Rough figures, taken from calculations and perturbed at random

1. GeO2 (space group P3121), Ti migration by the interstitial mechanism, α-quartz, charge +4: approximate r2SCAN migration barrier (along [0 0 1]) 1.72 eV
2. zinc-blende BAs, Y substituting B and migrating via a B vacancy carrying total charge -3: approximate r2SCAN (remark: In r2SCAN the search met a form with two or more host atoms on other elements' sites, 1.8 eV under the path's top) long-range migration barrier (in all three dimensions) 3.53 eV
3. CoSi2, He interstitial, fluorite-type: approximate r2SCAN migration energy (in all three dimensions) 3.36 eV
4. fcc Cu, substitutional Ga on the Cu sublattice diffusing with a Cu vacancy: approximate r2SCAN diffusion barrier (in all three dimensions) 1.1 eV
5. germanium, 0 state of C on the Ge site paired with a Ge vacancy: approximate HSE06 (remark: The final single points moved r2SCAN's barrier by -0.16 eV, so it depends on the k-points, or on which electronic state a run finds; At the lowest form or the saddle a carrier is only weakly bound, and spreads over much of the supercell) rate-limiting migration barrier (in all three dimensions) 2.44 eV
6. α-Al2O3, Ag(i) carrying total charge +2, unpaired electrons: 1: approximate r2SCAN migration energy (in all three dimensions) 2.39 eV
7. TiO2 (space group I41/amd), W on interstitial sites in the +4 charge state, anatase: approximate HSE06 migration enthalpy (in all three dimensions) 2.65 eV
8. WSe2 (space group P63/mmc), S on interstitial sites with charge 0, bulk 2H: approximate HSE06 hopping barrier for long-range diffusion (within the (0 0 1) plane) 0.53 eV
9. GaN, Zn(Ga) diffusing via V(Ga) in charge state -4, wurtzite: approximate HSE06 (remark: The guest and the vacancy have formal charges of one sign, so they may repel, and be kept together only by the definition) rate-limiting migration barrier (within the (0 0 1) plane) 2.26 eV
10. ZnS (space group F-43m), Ru migration by the interstitial mechanism, zinc-blende, charge 0, unpaired electrons: 2: approximate r2SCAN long-range migration barrier (in all three dimensions) 1.01 eV
11. monoclinic HfO2, Pd_i carrying total charge 0: approximate HSE06 activation energy for migration (within the (1 0 0) plane) 3.1 eV
12. Au, Ta on the Au site paired with a Au vacancy, fcc: approximate r2SCAN activation energy for migration (in all three dimensions) 1.36 eV